ordered GeSe0.75S0.25 in P-1, #2, substitutional nitrogen on the selenium site (N(Se)) by ML-HSE06 hybrid DFT (remark: further charges may be stable) → (0/-1) defect level above the top of the valence band 0.14 eV
MgZn3S4 in P-43m, Li on Zn's site by ML-DD-RSH-CAM (remark: further charges may be stable) → (0/-1) defect level above the top of the valence band 0.80 eV
silver bismuth diselenide in R-3m, #166, substitutional nitrogen on the selenium site (N(Se)) by ML-r²SCAN with HSE06 band edges (remark: further charges may be stable) → (0/-1) defect level above the top of the valence band 0.00 eV
RhSb2 in P21/c, C on Sb's site by ML-r²SCAN with HSE06 band edges (remark: further charges may be stable) → (0/-1) defect level above the top of the valence band 0.04 eV
P2SeS2 in P21/c, #14, selenium vacancy defect (v(Se)) by ML-HSE06 hybrid DFT (remark: further charges may be stable) → (0/-1) defect level above the top of the valence band 1.70 eV
CsGaH4 in Pnma, #62, hydrogen vacancy defect (v(H)) by ML-r²SCAN with HSE06 band edges (remark: further charges may be stable) → (0/-1) defect level above the top of the valence band 4.45 eV
Mg2SiO4 in Pnma, Li on Mg's site by ML-DD-RSH-CAM (remark: further charges may be stable) → (0/-1) defect level above the top of the valence band 2.67 eV
Sr2ScGaTe5 in Cmc21, #36, strontium vacancy defect (v(Sr)) by ML-r²SCAN+rVV10 with HSE06 band edges (remark: further charges may be stable) → (0/-1) defect level above the top of the valence band 0.28 eV